Machine-learning estimates, not calculations

Q: What does ML-estimated r2SCAN+rVV10 give for Cr₃C₂(001) covered by Al(111)?
A: The separation work is 3.94 J m-2.

Q: What does ML-estimated r2SCAN+rVV10 give for Cmcm CaAg(001) on I4/mmm Pt2Si(101)?
A: The separation work is 2.36 J m-2.

Task: estimate the ML-estimated r2SCAN+rVV10 result for Fm-3m HoS(100) on I-42d ZnSnP2(110) (remark: this method failed a lab check: work of separation).
Answer: separation work 1.22 J m-2

Task: estimate the ML-estimated r2SCAN+rVV10 result for Ti₃Al(202̄1) covered by Zr₃AlN(010).
Answer: separation work 3.74 J m-2

Task: estimate the ML-estimated r2SCAN+rVV10 result for Nb₃Si(100) covered by PdHg(110).
Answer: separation work 2.85 J m-2

Task: estimate the ML-estimated r2SCAN+rVV10 result for bcc W(111) covered by LaZn₅(0001).
Answer: separation work 3.46 J m-2

Q: What does ML-estimated r2SCAN+rVV10 give for the CoAl(110)–YTaO₄(010) interface (remark: this method failed a lab check: a work of adhesion's change between two substrates)?
A: The ideal work of separation (W_sep) is 0.83 J m-2.

Q: What does ML-estimated r2SCAN+rVV10 give for NaHoS₂(101̄4) covered by RbO(001)?
A: The separation work is 0.26 J m-2.

Task: estimate the ML-estimated r2SCAN+rVV10 result for ZnPtF₆(011̄2) covered by BaAg₅(112̄1) (remark: this method failed a lab check: work of separation).
Answer: separation work 2.19 J m-2

Q: What does ML-estimated r2SCAN+rVV10 give for MoSi₂(101) covered by TaN(101̄1) (P6̄2m)?
A: The separation work is 3.16 J m-2.

Q: What does ML-estimated r2SCAN+rVV10 give for Imma Zn2SnO4(010) [spinel (110)] on Fd-3m MgRh2O4(110)?
A: The separation work is 2.86 J m-2.

Task: estimate the ML-estimated r2SCAN+rVV10 result for BaNbO₃(111) covered by Mo₃Ge(100).
Answer: separation work 3.12 J m-2

Task: estimate the ML-estimated r2SCAN+rVV10 result for NbAs(103) covered by Er(0001).
Answer: separation work 3.04 J m-2

Q: What does ML-estimated r2SCAN+rVV10 give for Ti₅Si₃(0001) covered by VH₂(111)?
A: The separation work is 2.79 J m-2.

Task: estimate the ML-estimated r2SCAN+rVV10 result for P63/mmc Ti(0001) on P21/m ZrS3(001) (remark: this method failed a lab check: work of separation).
Answer: separation work 3.92 J m-2

Task: estimate the ML-estimated r2SCAN+rVV10 result for Fm-3m CaSe(100) on R-3m KSmS2(0001).
Answer: separation work 0.19 J m-2

Q: What does ML-estimated r2SCAN+rVV10 give for Cmcm YSi(111) on P-3m1 SrMg2Sb2(10-11) (remark: this method failed a lab check: work of separation)?
A: The separation work is 0.97 J m-2.

Q: What does ML-estimated r2SCAN+rVV10 give for Fe₄N(111) covered by Ag₃Sn(100)?
A: The separation work is 2.86 J m-2.

Q: What does ML-estimated r2SCAN+rVV10 give for HoRh(110) covered by MoP(101̄0)?
A: The separation work is 3.39 J m-2.

Task: estimate the ML-estimated r2SCAN+rVV10 result for MgCu₂(111) covered by ScPd₃(111).
Answer: separation work 3.44 J m-2

Q: What does ML-estimated r2SCAN+rVV10 give for PdGa(100) covered by Pt₅Se₄(001)?
A: The separation work is 1.54 J m-2.

Task: estimate the ML-estimated r2SCAN+rVV10 result for K₂PtCl₆(110) covered by VFeSb(110).
Answer: separation work 1.5 J m-2

Task: estimate the ML-estimated r2SCAN+rVV10 result for Ga(111) covered by NbIr(101).
Answer: separation work 3.11 J m-2

Q: What does ML-estimated r2SCAN+rVV10 give for Mo₃Ga(100) covered by Co₂B(110)?
A: The separation work is 5.16 J m-2.